Estimated by a model fitted to DFT

formula	method	remark	result
CaMg2N2 (0001) (P-3m1) with a ZrSiS (001) (P4/nmm) overlayer	ML-predicted r2SCAN+rVV10	this method failed a lab check: work of separation	work of interfacial separation 0.7 J/m^2
Pm-3m VRh3(110) on R-3 CaSnF6(01-12)	ML-predicted r2SCAN+rVV10	this method failed a lab check: work of separation	work of interfacial separation 1 J/m^2
Cu (111)/TiSi2 (001) (C54 type)	ML-predicted r2SCAN+rVV10	this method has passed no lab check, and failed one on pairs that react	work of separation (WoS) 3.1 J/m^2
K2Te (110) (Fm-3m) with a Pt (100) (Fm-3m) overlayer	ML-predicted r2SCAN+rVV10	this method failed a lab check: work of separation	work of interfacial separation 1.5 J/m^2
K2Pt (111) (Fm-3m) with a LaSb (100) (Fm-3m) overlayer	ML-predicted r2SCAN+rVV10	this method failed a lab check: work of separation	work of interfacial separation 0.6 J/m^2
CoAl (110)/TaN (001) (rock salt type)	ML-predicted r2SCAN+rVV10	this method has passed no lab check, and failed one on pairs that react	work of separation (WoS) 3.1 J/m^2
P42/nmc Nb4O5(100) on Pnma Sb2S3(100)	ML-predicted r2SCAN+rVV10	this method failed a lab check: work of separation	work of interfacial separation 2.3 J/m^2
LaRu2 (111) (Fd-3m) with a MoC (10-10) (P-6m2) overlayer	ML-predicted r2SCAN+rVV10	-	work of interfacial separation 3.7 J/m^2
KF (100) (Fm-3m) with a Ta3AlC2 (0001) (P63/mmc) overlayer	ML-predicted r2SCAN+rVV10	this method failed a lab check: work of separation	work of interfacial separation 0.4 J/m^2
CaGa4O7 (20-1) (C2/c) with a Cu (111) (Fm-3m) overlayer	ML-predicted r2SCAN+rVV10	this method failed a lab check: work of separation	work of interfacial separation 1 J/m^2
TeO3 (01-12) (R-3c) with a Rb2TeCl6 (100) (Fm-3m) overlayer	ML-predicted r2SCAN+rVV10	-	work of interfacial separation 0.5 J/m^2
BaTiO3 (210) (P4mm) with a CuI (110) (F-43m) overlayer	ML-predicted r2SCAN+rVV10	-	work of interfacial separation 0.6 J/m^2